Values estimated by a neural network for real and hypothetical materials (not simulated directly)

When amorphous Sn18.8Lu8.7In4.3Ga4.3O63.8 is calculated with ML-r2SCAN+rVV10 (remark: a learned potential made the glass), the Young's modulus is 122 GPa. When CoYIrB glass (atomic ratio Co:Y:Ir:B = 45:17:11:27) is calculated with ML-r2SCAN meta-GGA (remark: a learned potential made the glass), the material density is 8.4 g/cm³. When PaTi2BiTe2Se (C2/m, no. 12) is calculated with ML-r2SCAN meta-GGA, the heat of formation is -0.9 eV atom⁻¹. We ran ML-HSE06 with spin–orbit coupling on a Si1−xGex (x = 0.625)/In0.4375Ga0.5625As0.9375Sb0.0625 heterostructure on Si(110) (remark: this method failed a lab check) and found that its conduction band lineup (In0.4375Ga0.5625As0.9375Sb0.0625 measured from Si0.375Ge0.625) is -0.2 eV. We ran ML-r2SCAN+rVV10 on Tl2Hg2PdBr8 (C2/m) and found that its estimated energy band gap is 1.5 eV. When amorphous Si–Y–Al–Ti–O–N (15.3 at.% Si, 12.9 at.% Y, 10.9 at.% Al, 1.2 at.% Ti, 41.8 at.% O and 17.9 at.% N) is calculated with ML-r2SCAN meta-GGA (remark: a learned potential made the glass), the estimated bandgap with tail states is 3.0 eV. When PH20C23Cl2O5 (P-1, no. 2) is calculated with ML-r2SCAN+rVV10, the effective mass (holes) is 11 mₑ. We ran ML-r2SCAN with HSE06 band edges on fluorine incorporated on the oxygen sublattice in diopside-type CaMgGe2O6 (remark: further charges may be stable) and found that its (+1/0) level relative to the valence band maximum is 4.1 eV.